GaAs with a B0.6Mg0.4O1.3 overlayer; ML-r2SCAN with hybrid band edges (remark: a learned potential made the glass; this method failed a lab check); CBM of the insulator relative to the semiconductor: 3.20 eV
SiGe3 with an Al0.5Sc0.5O0.91N0.39 overlayer; ML-r2SCAN with hybrid band edges (remark: a learned potential made the glass; this method failed a lab check); CBM of the insulator relative to the semiconductor: 2.00 eV
Ga2AsSb with a GaNdO3 overlayer; ML-r2SCAN with hybrid band edges (remark: a learned potential made the glass; this method failed a lab check; 4f levels left out); CBM of the insulator relative to the semiconductor: 1.71 eV
amorphous N0.6Si0.4O2 on InGaAs2; ML-r2SCAN with hybrid band edges (remark: a learned potential made the glass; this method failed a lab check); CBM of the insulator relative to the semiconductor: 3.37 eV